{"compound": "monoclinic CuSc2Se2S2", "space_group": "C2", "method": "ML-r2SCAN+rVV10", "bulk elastic modulus [GPa]": 68}
{"compound": "AgNbO3/KTa0.25Nb0.75O3 heterostructure, pseudomorphic on SrTiO3(001)", "method": "an ML model of a dielectric-dependent hybrid with spin–orbit coupling", "remark": "this method failed a lab check", "Ev(first layer) - Ev(second layer) [eV]": 0.92}